Throughout this document, values are a machine-learned model's estimates of what the named functional would produce, not calculations or measurements. Some random noise has been added.

Surrogate HSE06 defect-pair binding energy for one Sc atom in place of a host Ga atom in the first coordination shell of Ag at a site normally held by Ga in GaN (remark: all defects neutral): 0.5 eV.
Density functional theory with surrogate HSE06 puts the pairing energy (isolated neutral defects minus neutral pair, positive if bound) for one Li atom in an interstitial position next to Bi occupying one Cu site in cuprite Cu2O at 0.86 eV.
Surrogate HSE06 predicts the complex binding energy (sum of the two neutral formation energies minus that of the neutral pair) for substitutional Ru on the Ge site next to an extra B atom between lattice sites in germanium to be 2.3 eV.
As for an interface holding a sheet density of 1.1e15 N atoms per cm² between Zn(0001) and MoSi2(110) (molybdenum disilicide structure) (remark: this method has passed no lab check, and failed one on pairs that react), the relaxed interfacial work of separation with surrogate r2SCAN+rVV10 comes out at 1.3 J/m².
The neutral-pair binding energy (positive when the pair is more stable than its separate neutral parts) that surrogate HSE06 assigns to the Ru_Ge substitutional defect immediately neighbouring a substitutional Ti atom in Ge (Fd-3m) is about 1.1 eV.
